Calculated results with some random noise added

We ran approximate HSE06 on N(O) diffusing via V(O) [-1] in SiO2 (α-quartz) (remark: At the highest saddle the closed shell isn't the lowest electronic state) and found that its migration barrier (along [0 0 1]) is 5 eV. We ran approximate r2SCAN on Au on interstitial sites with charge -1 in HfSiO4 (I41/amd) (zircon-type) and found that its long-range migration barrier (along [0 0 1]) is 0.52 eV. We ran approximate HSE06 on Hf substituting Ga and migrating via a Ga vacancy in charge state -2 in GaN (wurtzite) and found that its diffusion barrier (within the (0 0 1) plane) is 2.26 eV. When Mo migration by the interstitial mechanism in Si2N2O (Cmc21) (orthorhombic, charge +2, unpaired electrons: 4) is calculated with approximate r2SCAN, the migration barrier (along [0 0 1]) is 0.16 eV. We ran approximate r2SCAN on Pt(Ni) diffusing via V(Ni) in fluorite-type NiSi2 (remark: In r2SCAN the search met a form with two or more host atoms on other elements' sites, 3.0 eV under the path's top; The r2SCAN search in 96 sites also met a path whose top is at only about 2.9 eV) and found that its energy barrier for diffusion (excluding formation) (in all three dimensions) is 4.01 eV. When interstitial H atoms in charge state +1 in bixbyite Sc2O3 is calculated with approximate r2SCAN, the migration enthalpy (in all three dimensions) is 0.5 eV. We ran approximate r2SCAN on diffusing C interstitials with charge +4 in YF3 (Pnma) (orthorhombic) and found that its activation energy for migration (along [0 1 0]) is 1.95 eV. When Br(i), q = -1 in MoS2 (bulk 2H) is calculated with approximate r2SCAN (remark: r2SCAN's barrier changed by -0.31 eV from the smaller supercell to the larger, so it may not be converged in the cell's size), the migration barrier (within the (0 0 1) plane) is 0.71 eV.